## NiThSi (P-62m)
ML-r²SCAN results
bulk elastic modulus: 125 GPa

## AlLa3 (P6_3/m)
ML-r²SCAN results
bulk elastic modulus: 32.9 GPa

## Ru4VTi3 (Pmmm)
ML-r²SCAN results
bulk elastic modulus: 237 GPa

## Ni5SiO7 (R3m)
ML-r2SCAN+U results
bulk elastic modulus: 200 GPa

## IrAlTe3 (Cmc2_1)
ML-r²SCAN results
bulk elastic modulus: 38.6 GPa

## Cs2BaPt2C8N8 (R3)
ML-r²SCAN results
bulk elastic modulus: 17.9 GPa

## MgTiCu4Al2 (P4/mmm)
ML-r²SCAN results
bulk elastic modulus: 126 GPa

## SnOHBr (P-1)
ML-r2SCAN+rVV10 results
bulk elastic modulus: 17.4 GPa

## HgCoCdF6 (R3)
ML-r2SCAN+U+rVV10 results
bulk elastic modulus: 85 GPa

## Zn14TlLiAs6Se7 (P1)
ML-r2SCAN+rVV10 results
bulk elastic modulus: 66 GPa

## Pt3Ga3Sc2 (Pmmm)
ML-r²SCAN results
bulk elastic modulus: 142 GPa

## CoEuTeO6 (P-31c)
ML-r2SCAN+U results
bulk elastic modulus: 148 GPa